At the ML-r2SCAN level, MgSc₂GeN₄ [#121] shows a maximum longitudinal piezoelectric strain constant of 15 pC/N.
At the ML-r2SCAN+U and HSE06 level, NiTiSbO₆ [#102] shows a maximum longitudinal piezoelectric strain constant of 3 pC/N.
At the ML-r2SCAN level, Cr₂PoO₈ [#31] shows a maximum longitudinal piezoelectric strain constant of 19 pC/N.
At the ML-r2SCAN level, Ba₂TiSnTe₃O₃ [#99] shows a maximum longitudinal piezoelectric strain constant of 12 pC/N.